Estimates, from a fitted model

Columns: ML-estimated band gap [eV]; ML-estimated high-frequency dielectric constant; ML-estimated incompressibility [GPa]; ML-estimated thermal conductivity [W/(m K)]; ML-estimated enthalpy of formation [eV/at.]
NbO<sub>0.89</sub>N<sub>0.5</sub>Cl<sub>0.5</sub>, 1.0, 6.9, 79, 4.90, -2.02
Zn<sub>0.7</sub>Hg<sub>0.3</sub>Te (No. 216), 1.2, 8, 46.4, 1.58, -0.45
Rb3GdCoBiO6, 2.1, 3.9, 57, 1.11, -1.97
Na<sub>2</sub>La<sub>2</sub>Hf<sub>3</sub>O<sub>10</sub>, 5.3, 3.9, 135, 2.50, -3.51
KYSe2 (R-3m), 3.3, 4.9, 39.5, 3.28, -2.02
Y<sub>4</sub>GaSbO<sub>9</sub>, 4.0, 3.9, 126, 1.86, -3.21
Ag<sub>2</sub>Pt(IO<sub>3</sub>)<sub>6</sub>, 2.4, 4.5, 36.3, 0.95, -0.35
Ca2Cu3RuCl6O22, 2.6, 3.2, 26.7, 1.64, -0.67
Cs<sub>5</sub>(Ga<sub>2</sub>Se<sub>5</sub>)<sub>2</sub>, 2.6, 4.2, 17.2, 0.84, -1.14
K1.7Rb0.3MoS4, 2.3, 4.4, 16.2, 1.27, -1.04
Ba<sub>3</sub>Gd<sub>2</sub>(TaS<sub>4</sub>)<sub>4</sub>, 1.6, 7.5, 55, 0.72, -1.71
Ba<sub>2</sub>Ca(AlO<sub>3</sub>)<sub>2</sub>, 6.0, 3.3, 104, 1.99, -3.36
NaSn0.28Ge0.72Br3, 2.7, 3.9, 13.6, 0.388, -1.12
Rb<sub>3</sub>YbHg<sub>3</sub>Se<sub>6</sub>, 1.4, 5.9, 25.6, 0.481, -1.03
AuI<sub>3</sub>, 1.0, 11, 13.0, 0.71, -0.06
Pr<sub>0.95</sub>Nd<sub>0.05</sub>Cr<sub>2</sub>FO<sub>4</sub>, 2.7, 4.4, 144, 3.01, -2.98
Rb2MnGe2Te6, 0.9, 7.2, 17.6, 0.62, -0.55
Al<sub>0.69</sub>In<sub>0.31</sub>Sb<sub>0.25</sub>As<sub>0.75</sub>, 1.6, 10, 66, 5.6, -0.42
SnS0.97Se1.03, 1.6, 8, 31.7, 3.98, -0.47
CsAsS<sub>2</sub>, 2.6, 4.4, 12.9, 0.98, -0.77
NaBeN, 2.3, 3.6, 73, 10.7, -0.75
BaZrSi<sub>2</sub>O<sub>7</sub>, 6.2, 3.0, 107, 2.32, -3.42
H0.08F0.92, 5.2, 2.4, 5.3, 1.50, -0.25
NaSnInSSe<sub>3</sub>, 2.2, 5.2, 19.6, 0.97, -0.74